Rough figures, taken from calculations and perturbed at random

monoclinic ZrO2 in P21/c, Nb on Zr's site next to Sc on Zr's site by approximate hybrid DFT (HSE06) → binding energy Eb for Nb_Zr^+ + Sc_Zr^0 ⇌ (Nb_Zr–Sc_Zr)^+ (positive = bound) 0.08 eV
wurtzite GaN in P6_3mc, (Al_Ga–F_N) defect complex by approximate hybrid DFT (HSE06) → binding energy Eb for neutral pair from neutral constituents (positive = bound) 0.21 eV
monoclinic HfO2 in P21/c, Ca on Hf's site next to Ti on Hf's site by approximate hybrid DFT (HSE06) (remark: the host may rearrange around Ca_Hf–Ti_Hf(+1); the host may rearrange around Ca_Hf(0)) → binding energy Eb for Ca_Hf^0 + Ti_Hf^+ ⇌ (Ca_Hf–Ti_Hf)^+ (positive = bound) 0.48 eV
HfZrO4 in Pc, (Sr_Hf–Y_Zr) defect complex, ordered mixed crystal by approximate hybrid DFT (HSE06) → binding energy Eb for Sr_Hf^0 + Y_Zr^- ⇌ (Sr_Hf–Y_Zr)^- (positive = bound) 0.08 eV
HfSiO4 in I41/amd, La on Hf's site next to a vacancy of O by approximate hybrid DFT (HSE06) → binding energy Eb for La_Hf^0 + V_O^2+ ⇌ (La_Hf–V_O)^2+ (positive = bound) 0.72 eV
zinc-blende SiC, (N_C–O_C) defect complex by approximate hybrid DFT (HSE06) → binding energy Eb for EF at midgap (positive = bound) -0.89 eV
α-quartz SiO2 in P3_221, (Ge_Si–Cu_i) defect complex by approximate hybrid DFT (HSE06) (remark: the host may rearrange around Ge_Si–Cu_i(-1); the host may rearrange around Cu_i(-1)) → binding energy Eb for Ge_Si^0 + Cu_i^- ⇌ (Ge_Si–Cu_i)^- (positive = bound) 2.12 eV
C in Fd-3m, As on C's site next to S on C's site by approximate hybrid DFT (HSE06) (remark: As_C–S_C(+3) may not be converged) → binding energy Eb for As_C^+ + S_C^2+ ⇌ (As_C–S_C)^3+ (positive = bound) -3.74 eV
α-Al2O3 in R-3c, N on O's site next to interstitial H by approximate hybrid DFT (HSE06) → binding energy Eb for N_O^- + H_i^- ⇌ (N_O–H_i)^2- (positive = bound) -0.46 eV
diamond cubic Si, (Sb_Si–Si_i) defect complex by approximate hybrid DFT (HSE06) (remark: Sb_Si–Si_i(+1) is lower with its parts further apart) → binding energy Eb for Sb_Si^+ + Si_i^0 ⇌ (Sb_Si–Si_i)^+ (positive = bound) -0.36 eV
wurtzite AlN in P63mc, O on N's site next to Zr on Al's site by approximate hybrid DFT (HSE06) → binding energy Eb for O_N^+ + Zr_Al^0 ⇌ (O_N–Zr_Al)^+ (positive = bound) 0.35 eV
Ge-I, (B_Ge–B_Ge) defect complex by approximate hybrid DFT (HSE06) → binding energy Eb for EF at the VBM (positive = bound) -0.63 eV
beta-Ga2O3 in C2/m, Cl on O's site next to Ge on Ga's site by approximate hybrid DFT (HSE06) → binding energy Eb for neutral pair from neutral constituents (positive = bound) -0.59 eV
zinc-blende GaAs in F-43m, (Be_Ga–V_Ga) defect complex by approximate hybrid DFT (HSE06) (remark: Be_Ga–v_Ga(0) can rearrange into a lower defect; the host may rearrange around Be_Ga–v_Ga(0); Be_Ga–v_Ga can rearrange into a lower defect; v_Ga can rearrange into a lower defect) → binding energy Eb for neutral pair from neutral constituents (positive = bound) -0.1 eV
BN in F-43m, (C_N–V_N) defect complex by approximate hybrid DFT (HSE06) (remark: C_N–v_N can rearrange into a lower defect; v_N can rearrange into a lower defect) → binding energy Eb for C_N^0 + V_N^+ ⇌ (C_N–V_N)^+ (positive = bound) 1.74 eV
cubic Y2O3 in Ia-3, Ge on Y's site next to Ge on Y's site by approximate hybrid DFT (HSE06) (remark: some electrons of Ge_Y–Ge_Y(-4) may be the host's own; the host may rearrange around Ge_Y–Ge_Y(-4); some electrons of Ge_Y(-2) may be the host's own) → binding energy Eb for Ge_Y^2- + Ge_Y^2- ⇌ (Ge_Y–Ge_Y)^4- (positive = bound) -0.38 eV